Approximate values: calculated results with some random noise added.

System: Ba in Mo at 650 K; functional: approximate r²SCAN; segregation energy at the deepest site: about -3.4 eV.
Q: What is the approximate r²SCAN migration barrier (along [0 0 1]) for migration of the F interstitial in wurtzite GaN (P63mc, -1 charge state)? A: about 1.55 eV.
Density functional theory with approximate r2SCAN+rVV10 with HSE06 band edges puts the hole barrier from the lower sheet into the upper for monolayer LaOCl stacked on monolayer WSe2 (remark: this method failed a lab check: barrier for holes) at 2.4 eV.
With the approximate HSE06 functional, the migration barrier (in all three dimensions) for migration of the Pd interstitial in cuprite Cu2O (Pn-3m, neutral) works out to 0.5 eV.
Q: What is the approximate r²SCAN upper bound on the migration barrier (in all three dimensions) for migration of the Pt interstitial in hexagonal La2O3 (P-3m1, +2 charge state)? A: 3.1 eV.
Note on the Cd_In-Zn_In complex in zincblende InP (F-43m) (remark: the host may rearrange around Cd_In–Zn_In(0)): binding energy (positive if they attract) (between neutral defects) with approximate HSE06 is about 0.45 eV.
